Machine-learning estimates for real and hypothetical materials:

Within ML-DFT-r2SCAN, HfSi on GaP(110) is found to have an interface energy of 0.7 J/m².

the interface between Mg2Au and Ge(100) was studied in ML-DFT-r2SCAN, where its interface energy equals 0.7 J/m².

the interface between RhIn and Ge(111) was studied in ML-DFT-r2SCAN, where its interface energy equals 0.5 J/m².

the interface between ZrB12 and Ge(111) was studied in ML-DFT-r2SCAN, where its interface energy equals 1.4 J/m².

Within ML-DFT-r2SCAN, the interface between ScPd2Ga and ZnS(001) is found to have an interface energy of -0.1 J/m².

Within ML-DFT-r2SCAN, VH2 on GaAs(001) is found to have an interface energy of 1.2 J/m².

the interface between Pd2As and GaN(0001) was studied in ML-DFT-r2SCAN, where its interface energy equals 1.4 J/m².

the interface between Pd5In3 and AlSb(001) was studied in ML-DFT-r2SCAN, where its interface energy equals 0.3 J/m².

the interface between Hf3Si2 and N-terminated diamond(100) was studied in ML-DFT-r2SCAN, where its interface energy equals 2.1 J/m².

Within ML-DFT-r2SCAN, the interface between FeGe and GaN(0001) is found to have an interface energy of 2.0 J/m².

Within ML-DFT-r2SCAN, the interface between Bi and InGaAs2(001) is found to have an interface energy of 0.6 J/m².

the interface between VNi2Ga and BP(110) was studied in ML-DFT-r2SCAN, where its interface energy equals 1.4 J/m².

the interface between Zr5Si3 and GaN(10-10) was studied in ML-DFT-r2SCAN, where its interface energy equals 0.7 J/m².

the interface between MoPt2Si3 and GaAs(100) was studied in ML-DFT-r2SCAN, where its interface energy equals 0.9 J/m².

Within ML-DFT-r2SCAN, the interface between LaGa2 and GaSb(100) is found to have an interface energy of 0.2 J/m².

Within ML-DFT-r2SCAN, YRh on AlN(10-10) is found to have an interface energy of 1.4 J/m².